## Ruddlesden-Popper Ca2MnO4 (#142), Ca_i diffusion, ion charge: 2, path: the easiest
ML-HSE06 on a learned potential's paths results
migration energy barrier: 0.39 eV

## amorphous La56S22Ta22 oxide
ML-HSE06 results
remark: a learned potential made the glass
predicted bandgap with tail states: 5.18 eV

## Ti2GaC(0001)/RbAgO(100) contact
ML-r²SCAN+rVV10 with HSE06 band edges results
remark: this method failed a lab check
n-type Schottky barrier: 0.89 eV

## Ca6ZrIn3Ga5O20 (#166)
ML-r2SCAN results
mh*: 2.81 m_0

## Cu2MoS4 (#111), (001) surface
ML-r2SCAN results
ionization potential: 5.82 eV

## P2MoO8 (#35), (150) surface, from the bulk band edges
ML-r²SCAN+rVV10 results
ionization potential: 9.18 eV

## cubic InN, tellurium at the nitrogen position
ML-r²SCAN with HSE06 band edges results
remark: further charges may be stable
donor level (+/0) above Ev: 0.62 eV

## a-P2O5–BaO (40.8 mol% P2O5, 59.2 mol% BaO)
ML-r2SCAN results
remark: a learned potential made the glass
zero-frequency dielectric constant: 9.2

## MnTiO3 (#221)
ML-HSE06 results
high-frequency dielectric constant: 5.66

## RbHg2CO4 (#11), (10-1) surface, from the bulk band edges
ML-r2SCAN results
ionization potential: 5.29 eV

## BaCaZn5Au5 (#139)
ML-r2SCAN results
predicted Eg: 0.00 eV

## Ru2Al3 (#139), (103) surface
ML-r2SCAN results
vacuum work function: 4.46 eV

## Na4IrO4 (#12)
ML-r2SCAN results
remark: without LO-TO splitting
highest optical phonon frequency at Γ: 704 cm^-1

## amorphous Ti69N31 oxide
ML-r²SCAN+rVV10 results
remark: a learned potential made the glass
density: 3.83 g/cm³

## amorphous Al50Te29W13Ga8 oxide
ML-r²SCAN+rVV10 results
remark: a learned potential made the glass
elastic modulus: 76 GPa

## In0.5Al0.5As0.5Sb0.5/Hg0.6875Zn0.3125S0.0625Se0.5625Te0.375 heterojunction, strained to In0.5Al0.5As (001)
ML-HSE06 + spin-orbit coupling results
remark: this method failed a lab check
conduction band offset of Hg0.6875Zn0.3125S0.0625Se0.5625Te0.375 with respect to In0.5Al0.5As0.5Sb0.5: -1.12 eV

## Ba13Sr2 (P-1)
ML-PBEsol results
predicted Eg: 0.00 eV

## Mo65Ta22Si13 metallic glass (at.%)
ML-r2SCAN results
remark: a learned potential made the glass
density: 10.87 g/cm³

## Sc3Si3B8Ir6Cl6 (#155), (02-21) surface
an ML model of the study of adsorption in HSE06 (starting from r²SCAN's structures) results
energy of hydrogen adsorption with the Heyd–Scuseria–Ernzerhof (HSE06) functional: -0.74 eV

## Tc11Mo5 (#148), (21-34) surface
ML-RPBE results
ΔE_ads(COOH) at the RPBE level: -1.32 eV

## HgZnS2 (#31), hydrogen interstitial
ML-r²SCAN with HSE06 band edges results
remark: further charges may be stable
donor level (+/0) above Ev: 1.47 eV

## amorphous Si58Y31Ca11 oxynitride with 47% N
ML-r²SCAN+rVV10 results
remark: a learned potential made the glass
density: 3.69 g/cm³

## K0.5Ag0.5NbO3/KNb0.75Sb0.25O3 heterojunction, strained to LaInO3 (001)
an ML model of a dielectric-dependent hybrid + spin-orbit coupling results
remark: this method failed a lab check
valence band offset of K0.5Ag0.5NbO3 with respect to KNb0.75Sb0.25O3: 0.36 eV

## Ru(0001) on X1 oxyorthosilicate-structured La2SiO5(100)
ML-r²SCAN+rVV10 with HSE06 band edges results
n-type Schottky barrier: 2.78 eV